# Output of a DFT surrogate for materials that may not exist (not calculations)

* Mo$_{5}$P$_{6}$ (space group P-62m): ML-r²SCAN+rVV10 estimated band gap 0.0 eV
* CuGe$_{6}$N$_{4}$ (space group Cmcm), neutral N monovacancy, N-rich: ML-r²SCAN formation energy 1.2 eV
* Sr$_{8}$YIn$_{4}$SnN$_{11}$ (space group I4$_{1}$/amd): ML-r²SCAN formation energy -0.7 eV/atom
* amorphous Ge$_{20}$Sb$_{59}$Se$_{21}$: ML-r²SCAN+D3 (remark: a learned potential made the glass) estimated gap without tail states 1.0 eV